Approximate values from a learned model for known or invented materials (not calculations).

[ML-HSE06] BeP2 [P41212], S_{P} center (remark: further charges may be stable): (0/1−) CTL above the VBM = 1.76 eV
[ML-r²SCAN with HSE06 band edges] argyrodite Ag7PS6, O_{S} center (remark: further charges may be stable): (0/1−) CTL above the VBM = 2.11 eV
[ML-r²SCAN+rVV10 with HSE06 band edges] NbCu3Te4 [P-43m], H_{i} center (remark: further charges may be stable): (0/1−) CTL above the VBM = 0.82 eV
[ML-HSE06] Ga2ZnGeP4 [I-42m], Al_{Ge} center (remark: further charges may be stable): (0/1−) CTL above the VBM = 0.04 eV
[ML-HSE06] GaIn3P4 [P-43m], vanadium replacing Ga (remark: further charges may be stable): (0/1−) CTL above the VBM = 1.48 eV
[ML-r²SCAN with HSE06 band edges] La7TlP4N4 [Cm], nitrogen-on-thallium antisite (remark: further charges may be stable): (0/1−) CTL above the VBM = 0.80 eV
[ML-r²SCAN with HSE06 band edges] AgLaO2 [R-3m], O_{i} center (remark: further charges may be stable): (0/1−) CTL above the VBM = 1.75 eV
[ML-HSE06] Hf3Ca2S8 [Pbam], S_{Hf} center (remark: further charges may be stable): (0/1−) CTL above the VBM = 1.45 eV